formula & symmetry & system & theory & remark & result \\
\hline
orthorhombic Cs2Zn2Cd(0 0 1) surface & Immm, #71 & - & ML-r2SCAN+rVV10 & - & work function 1.57 eV \\
cubic Y3TlO(1 0 0) surface & Pm-3m, #221 & - & ML-r2SCAN+rVV10 & - & E_surf 1.15 J/m^2 \\
non-crystalline 82.4ZnO–8.2Al2O3–7.7WO3–1.6Li2O (mol%) & - & - & ML-r2SCAN+rVV10 & a learned potential made the glass & E 91 GPa \\
a-Ho0.7Ca0.3O1.35/4H-SiC interface & - & - & ML-r2SCAN with hybrid band edges & a learned potential made the glass; this method failed a lab check; 4f levels left out & electron injection barrier -0.32 eV \\
monoclinic Ba6Ag3Cu & P2_1/m, #11 & neutral missing copper atom (v_Cu), μ_Cu at the Cu-rich limit & ML-DFT (r2SCAN) & - & energy of formation 0.00 eV \\
In0.8125Ga0.1875As/In0.3125Al0.6875As heterostructure on a (001) AlSb substrate & - & - & ML-HSE06+SOC & this method failed a lab check & CBM of the second layer relative to the first layer 0.85 eV \\
hexagonal GaN & P6_3mc, #186 & nitrogen-site phosphorus (P_N) & ML-DFT (r2SCAN) & further charges may be stable & trap level E_t − E_v (+1/0) 0.34 eV \\
hexagonal Zn(0001)/orthorhombic TiP2S6(100) interface & - & - & ML-r2SCAN+rVV10 & this method failed a lab check & ideal work of separation (W_sep) 0.33 J/m^2 \\